Estimates, from a fitted model

Each compound, then its ML-estimated energy gap [electron volts]
PCl5 (phosphorus pentachloride) | 3.7
Sr0.11Zn0.89O | 3.2
Ba2ZnTeSe6 | 1.7
CuNi0.96Fe0.04F4 | 4.0
Mg0.6TiCo0.4O3 | 2.4
CaFeSe0.4S0.6O | 1.7
LiBr0.04Cl0.96 | 8.8
HgCuSb3O6 | 1.9
RbPSe2 | 2.0
LiNb0.9Bi0.1O3 (R3c, rhombohedral) | 3.5
Nd7O6F9 | 6.4
AlCa0.7GaO4Sr0.3 | 5.5
SnAgKSe3 | 1.6
Sm2NiRuO6 (P21/c) | 0.63
NaHCa4O4F2 | 6.7
Zr2K4S11 | 2.6
Ca2SbRhO6 | 2.0
CdPd2S4 | 1.3
VSr0.6Ca1.4IO7 | 3.3
La2Ba2O5 | 4.6
SrAu2O2 | 2.9
AgInZn2Se4 | 1.4
PbRb2Br3Cl3 | 2.3
CrSCl (chromium sulfide chloride) (Pmmn, orthorhombic) | 1.7